Predictions of a model fitted to DFT for possibly hypothetical materials (not simulated directly).

According to ML-r²SCAN+rVV10, the (110) GeS2Se2Sr2 surface (Ama2) (from the bulk band edges) has a valence band maximum below the vacuum level of 6.39 eV.

At the ML-HSE level, the (10-1) Ca2Hf3O8 surface (C2/m) (from the bulk band edges) shows a valence band maximum below the vacuum level of 7.58 eV.